Surrogate-model predictions

Crystal, Space group, System, Method, Remark, Result
bixbyite Sc2O3, -, Ti-on-Sc substitution as a nearest neighbour of the I_O substitutional defect, ML-predicted HSE06, -, binding energy (attraction positive) for I_O(+1) + Ti_Sc(0) → I_O–Ti_Sc(+1) 0.69 eV
bixbyite In2O3, -, Fe(i)^0, estimated r2SCAN, -, hopping barrier for long-range diffusion 0.82 eV
wurtzite AlN, -, Be_Al-Li_i complex, surrogate HSE06, shallow levels aren't counted, +1/0 charge-state transition energy above the VBM 0.29 eV
InGaZnO4, P2/m, "interstitial Si atoms carrying total charge +2, ordered crystalline", ML-r2SCAN, -, long-range migration barrier 1.39 eV
corundum (Al2O3), -, nearest-neighbour configuration of Nb on the Al sublattice and a single Cl atom replacing O, ML-estimated HSE06, -, binding energy (positive if they attract) (Cl_O(+1) + Nb_Al(-1) → Cl_O–Nb_Al(0)) 1.15 eV
monoclinic HfO2, -, Ba occupying one Hf site directly beside Se on the O sublattice, ML-HSE06, -, defect-pair binding energy for Ba_Hf(0) + Se_O(+4) → Ba_Hf–Se_O(+4) 3.54 eV
3C-SiC, F-43m, Ag_C substitutional defect as a nearest neighbour of a single C atom replacing Si, estimated HSE06, -, neutral complex dissociation energy 2.48 eV
GaP, F-43m, "0 state of diffusing Zr interstitials, zinc-blende", ML-r2SCAN, -, migration barrier 1.56 eV
zinc-blende GaAs, -, Ge on Ga's site next to Na on Ga's site, ML-estimated HSE06, -, pair binding energy for a Fermi level at the conduction band's bottom 0.62 eV
β-Si3N4, -, single Al atom replacing Si and Ba substituting for Si on neighbouring sites, surrogate HSE06, shallow levels aren't counted, transition level above valence band (+1/0) 0.71 eV
Y2O3, Ia-3, "B migration by the interstitial mechanism, bixbyite, charge +3", ML-r2SCAN, -, hopping barrier for long-range diffusion 2.06 eV
BN, F-43m, extra N atom between lattice sites and the Se-on-N substitution side by side, ML-predicted HSE06, -, "energy lowering upon pairing, Se_N(+1) + N_i(+1) → Se_N–N_i(+2) -1.35 eV"